Estimates, from a fitted model

Columns: ML-estimated formation enthalpy [eV/atom]; ML-estimated linear thermal expansion coefficient [10⁻⁶/K]
Sb₇Rh, -0.18 13.3
NaAuBr₄, -0.74 34.7
Sr₃O₄, -2.72 13.9
Cu₈SnS₆, -0.31 14.8
Mn₁.₁Pt₂.₉, -0.38 9.6
ErAlS₃, -1.84 10.9
TlCl₃, -0.82 32.5
AlBiCl4O, -1.70 19.9
Li₁.₉₆Ag₀.₀₄S, -1.48 24.1
Cu51In14, -0.04 18.1
Cd₂Cu, -0.01 22.8
KAlBr₄, -1.67 33.8
Nd₂B₃Ag, -0.44 8.4
K₂NaCeCl₆, -2.43 26.1
rhombohedral Y₃Ni₄ (#148), -0.45 13.4
SrSe2F10, -2.34 28.7
KH₁.₄₅Cl₀.₀₅, -0.40 34.2
CaOsF6, -2.67 19.5
Li₄TaC₃O₉, -2.11 21.8
CsB2Br7, -0.99 39.2
BeF8KRb5, -3.09 30.2
Ta5Pd3, -0.26 8.4
CuMoO₃, -1.57 11.3
Mg₃(AsS₄)₂, -0.86 13.7